Estimated by a model fitted to DFT

Task: estimate the ML-estimated HSE06 result for a carbon–beryllium defect pair (C_O–Be_i) in hexagonal lanthanum oxide [P-3m1].
Answer: pairing energy (C_O^•••• + Be_i^•• ⇌ (C_O–Be_i)^••••••, energy cost of separating the pair) -0.76 eV

Q: What does ML-predicted HSE06 give for Al on C's site next to interstitial O in 4H-SiC [P63mc]?
A: The pairing energy (Al_C^• + O_i^• ⇌ (Al_C–O_i)^••, energy cost of separating the pair) is 2.16 eV.

Task: estimate the ML-estimated HSE06 result for a boron–carbon defect pair (B_Si–C_i) in alpha-quartz silica.
Answer: pairing energy (E_F at midgap, energy cost of separating the pair) 2.66 eV

Q: What does surrogate HSE06 give for a carbon–copper defect pair (CO–CuZr) in HZO [Pc] (chemically ordered alloy)?
A: The pairing energy (neutral pair from neutral constituents, energy cost of separating the pair) is 6.86 eV.

Q: What does ML-HSE06 give for a lutetium–nitrogen defect pair (LuIn–NO) in c-indium oxide?
A: The pairing energy (E_F at the CBM, energy cost of separating the pair) is -0.31 eV.

Q: What does surrogate HSE06 give for an oxygen–fluorine defect pair (O_Zr–F_i) in m-zirconia?
A: The pairing energy (Fermi level at the host's own trapped hole's level, energy cost of separating the pair) is 0.31 eV.

Q: What does surrogate HSE06 give for Te on Si's site next to interstitial Fe in diamond cubic Si [Fd-3m]?
A: The pairing energy (neutral pair from neutral constituents, energy cost of separating the pair) is 0.43 eV.

Task: estimate the estimated HSE06 result for a tin–zinc defect pair (SnGe–ZnGe) in diamond-cubic germanium.
Answer: pairing energy (Sn_Ge^× + Zn_Ge′′ ⇌ (Sn_Ge–Zn_Ge)′′, energy cost of separating the pair) -0.08 eV

Task: estimate the ML-estimated HSE06 result for an aluminum–arsenic defect pair (AlZn–AsO) in wurtzite zinc oxide [P6_3mc].
Answer: pairing energy (Al_Zn^• + As_O′ ⇌ (Al_Zn–As_O)^×, energy cost of separating the pair) 0.71 eV

Q: What does ML-estimated HSE06 give for In on Ga's site next to Y on Ga's site in beta-Ga2O3 [C2/m]?
A: The pairing energy (In_Ga^× + Y_Ga^× ⇌ (In_Ga–Y_Ga)^×, energy cost of separating the pair) is -0.02 eV.

Q: What does ML-HSE06 give for Li on Ga's site next to Zn on Ga's site in zinc-blende GaP [F-43m]?
A: The pairing energy (Li_Ga^× + Zn_Ga′ ⇌ (Li_Ga–Zn_Ga)′, energy cost of separating the pair) is 0.21 eV.

Task: estimate the ML-HSE06 result for a boron–silicon defect pair (BSi–SiGe) in zinc-blende SiGe [F-43m] (chemically ordered alloy).
Answer: pairing energy (neutral pair from neutral constituents, energy cost of separating the pair) 0 eV

Q: What does surrogate HSE06 give for an arsenic–rhenium defect pair (AsHf–ReHf) in monoclinic hafnium oxide [P2_1/c]?
A: The pairing energy (As_Hf^• + Re_Hf^•• ⇌ (As_Hf–Re_Hf)^•••, energy cost of separating the pair) is -0.02 eV.

Q: What does ML-predicted HSE06 give for a fluorine–copper defect pair (F_O–Cu_i) in α-alumina?
A: The pairing energy (E_F at the CBM, energy cost of separating the pair) is 1.68 eV.

Task: estimate the ML-HSE06 result for a silicon–strontium defect pair (SiY–SrY) in bixbyite yttrium oxide.
Answer: pairing energy (Si_Y^•• + Sr_Y^× ⇌ (Si_Y–Sr_Y)^••, energy cost of separating the pair) 0.69 eV

Q: What does ML-estimated HSE06 give for B on Al's site next to P on Al's site in wurtzite AlN [P63mc]?
A: The pairing energy (B_Al^× + P_Al′′ ⇌ (B_Al–P_Al)′′, energy cost of separating the pair) is 0.77 eV.

Q: What does surrogate HSE06 give for a barium–hydrogen defect pair (Ba_Ga–H_i) in α-gallium nitride?
A: The pairing energy (E_F at midgap, energy cost of separating the pair) is 1.51 eV.

Task: estimate the ML-predicted HSE06 result for a rhenium–zirconium defect pair (ReIn–ZrIn) in IGZO [P2/m] (chemically ordered alloy).
Answer: pairing energy (E_F at the CBM, energy cost of separating the pair) 0.19 eV

Task: estimate the surrogate HSE06 result for a magnesium–nitrogen defect pair (Mg_Sn–N_i) in rutile tin dioxide [P4_2/mnm].
Answer: pairing energy (Mg_Sn^× + N_i^•• ⇌ (Mg_Sn–N_i)^••, energy cost of separating the pair) 2.39 eV

Q: What does estimated HSE06 give for F on P's site next to Zn on In's site in zinc-blende InP [F-43m]?
A: The pairing energy (F_P^•• + Zn_In′ ⇌ (F_P–Zn_In)^•, energy cost of separating the pair) is 1.06 eV.

Task: estimate the ML-predicted HSE06 result for a fluorine–vacancy defect pair (FN–VB) in c-boron nitride.
Answer: pairing energy (F_N^• + Va_B′′ ⇌ (F_N–Va_B)′, energy cost of separating the pair) 5.38 eV

Task: estimate the ML-estimated HSE06 result for a silicon–nickel defect pair (Si_As–Ni_i) in CuAu-type InGaAs2 (chemically ordered alloy).
Answer: pairing energy (E_F at the VBM, energy cost of separating the pair) 0.84 eV